| crystal | symmetry | system | method | remark | result |
|---|---|---|---|---|---|
| Cu3 Dy9 Se21 Si1 Sn2 | P1 | V(Se) center, Δμ at the growth limit of lowest defect ΔHf | ML-r2SCAN with HSE06 band edges | further charges may be stable | formation energy with Fermi level in mid gap 1.3 eV |
| Sc | Im-3m | Zr at infinite dilution | ML-r2SCAN | - | heat of solution from its element 0.4 eV |
| Bi1 In1 O3 | Cmc21 | Sn(Bi) center | ML-r2SCAN with HSE06 band edges | further charges may be stable | transition level above valence band (0/-1) 2.0 eV |
| B3 Li3 O12 Te2 | P21 | - | ML-r2SCAN | - | electronic permittivity 3.1 |
| Rh1 S1 Sc1 | P213 | (210)-oriented surface, from the bulk band edges | ML-r2SCAN | - | ionization potential 4.3 eV |
| junction between KTa0.5Nb0.5O3 and BiAl0.25Sc0.75O3, (001) orientation, at the in-plane lattice constant of AgTaO3 | - | - | an ML model of a dielectric-dependent hybrid with spin–orbit coupling | this method failed a lab check | hole barrier from the first layer into the second -1.0 eV |
| 3C-Ag | - | Sc at infinite dilution | ML-r2SCAN | - | heat of solution from its element -0.5 eV |
| monolayer WSSe (Se side down) on Cu3Au(111) | - | - | ML-r2SCAN+rVV10 with HSE06 band edges | this method failed a lab check | electron barrier 0.9 eV |
| a-La0.6Hf0.4N1.4 on 4H-SiC | - | - | ML-r2SCAN with hybrid band edges | a learned potential made the glass; this method failed a lab check | electron barrier -0.5 eV |
| crystalline Hf3TaC4 gate electrode on a-ZrO2 | - | - | ML-r2SCAN | a learned potential made the glass; this method failed a lab check | effective work function 4.0 eV |
| F6 K1 Rb2 | Cmcm | - | ML-r2SCAN | - | hole mass 14 m_e |
| hexagonal Cr2AlC(10-10) covered by cubic CdF2(111), coincidence cell 3 | - | - | ML-r2SCAN+rVV10 | this method failed a lab check | work of separation 1.2 J/m² |
| Ag2 Fe5 Na1 S9 | P21 | - | ML-r2SCAN+U and PBEsol+U | - | static dielectric constant 13 |
| O8 Te2 Zr1 | Pmn21 | - | ML-HSE06 | - | estimated band gap 3.2 eV |
| Ca2GeSiN4 | I-4 | V on Ge's site | ML-r2SCAN with HSE06 band edges | further charges may be stable | transition level above valence band (+1/0) 2.8 eV |
| ordered Rb1.5Na1.5Nb3Se4O2 | P-3m1 | - | ML-r2SCAN | - | formation energy -1.6 eV/atom |
| P63/mmc Ti3Al(10-10) on R-3m RbNdO2(10-14) | - | - | ML-r2SCAN+rVV10 | this method failed a lab check | work of separation 1.6 J/m² |
| amorphous Ta48Si31Hf21 oxide | - | - | ML-r2SCAN | a learned potential made the glass | static dielectric constant 12 |
| melt-quenched amorphous P5Ge9Se80Te6 | - | - | ML-r2SCAN with HSE06's shift | a learned potential made the glass; this method failed a lab check | estimated Tauc gap 1.4 eV |
| junction between β-AlIn0.25Ga0.75O3 and β-Ga2O3, (−201) orientation, at the in-plane lattice constant of β-Al0.5Ga1.5O3 | - | - | an ML model of a dielectric-dependent hybrid with spin–orbit coupling | this method failed a lab check | electron barrier from the first layer into the second -0.6 eV |
| single-layer PtTe2/Cr(110) | - | - | ML-r2SCAN+rVV10 | - | unrelaxed work of separation 2.0 J/m² |
| Mg3 Sb4 Sr2 | Cmce | - | ML-r2SCAN | - | estimated band gap 0.0 eV |
| c-BN(110) contacted by Mo2N | - | - | ML-r2SCAN with HSE06 band edges | this method failed a lab check | electron barrier 3.3 eV |
| Ag3 Hg2 La4 Mg3 P2 | Cm | - | ML-r2SCAN | - | shear modulus 28 GPa |